# Properties predicted by machine learning for materials that may not exist (not first-principles results)

Calculations on tetragonal Zr2PdPt (I4/mmm) with ML-r²SCAN yield a −Re(ε)/Im(ε) at a wavelength of 633 nm of 0.55.

Calculations on Mg2Cr2MoRh7 (Pmma) with ML-r²SCAN yield a R(650 nm) of 66.4 %.

Calculations on monoclinic CsBiS6 (P21/c) with ML-r2SCAN+rVV10 yield a Debye temp. of 168 K.

Calculations on orthorhombic NbPd2Pt (Pmn21) with ML-r²SCAN yield an imaginary part of the interband dielectric function at 2 eV of 30.8.